Machine-learning estimates:

Ba₂Ge₄Bi₃P₄Pd₂ [P-4m2, tetragonal] by ML-r2SCAN+rVV10 → predicted Eg 0.00 eV